Estimates from a network trained on simulations for known or invented materials

According to ML-r2SCAN+rVV10, Fm-3m LaS(100) on Fd-3m YRh2(100) (remark: this method failed a lab check) has a work of separation of 2.1 J/m².
At the ML-r2SCAN+rVV10 level, Pt2Si(100) on a RuAl(110) substrate (remark: this method failed a lab check) shows a work of separation of 3.9 J/m².
According to ML-r2SCAN+rVV10, PtSe2(0001) on an AlNbO4(110) substrate (remark: this method failed a lab check) has a work of separation of 0.4 J/m².
According to ML-r2SCAN+rVV10, HoTe(100) on a VNi3(101) substrate (remark: this method failed a lab check) has a work of separation of 2.7 J/m².
According to ML-r2SCAN+rVV10, TiSb2(110) on a FeAl3Si2(100) substrate (remark: this method failed a lab check) has a work of separation of 2.1 J/m².
According to ML-r2SCAN+rVV10, TiRu(110) on a SnO2(110) substrate, fit 2 (remark: this method failed a lab check) has a work of separation of 3.0 J/m².
According to ML-r2SCAN+rVV10, P-4m2 AlInP2(100) [zincblende (110)] on Fd-3m MgAl2O4(100) (remark: this method failed a lab check) has a work of separation of 2.2 J/m².
According to ML-r2SCAN+rVV10, Fm-3m TaN(100) on Fddd RuGa2(001), fit 2 (remark: this method failed a lab check) has a work of separation of 2.6 J/m².
At the ML-r2SCAN+rVV10 level, Ba5Nb4O15(0001) on a Zn2SnO4(001) [spinel (100)] substrate (remark: this method failed a lab check) shows a work of separation of 1.2 J/m².
At the ML-r2SCAN+rVV10 level, GaF3(10-14) on a SrGd2O4(001) substrate (remark: this method failed a lab check) shows a work of separation of 1.8 J/m².
At the ML-r2SCAN+rVV10 level, CaMg2Bi2(0001) on an YPO4(100) substrate (remark: this method failed a lab check) shows a work of separation of 0.8 J/m².
According to ML-r2SCAN+rVV10, Sb2Te(0001) on a Ga4GeO8(20-1) substrate (remark: this method failed a lab check) has a work of separation of 0.3 J/m².
At the ML-r2SCAN+rVV10 level, Pt(111) on a Cu3NbS4(110) substrate (remark: this method failed a lab check) shows a work of separation of 1.7 J/m².
According to ML-r2SCAN+rVV10, Fm-3m Ag(100) on Cmc21 Zn2PN3(100) (remark: this method failed a lab check) has a work of separation of 1.2 J/m².
According to ML-r2SCAN+rVV10, CaCN2(01-12) on a cubic GaN(110) substrate, fit 2 (remark: this method failed a lab check) has a work of separation of 1.0 J/m².
According to ML-r2SCAN+rVV10, Pbca PdS2(001) on Pnma BiCuS2(100) (remark: this method failed a lab check) has a work of separation of 0.4 J/m².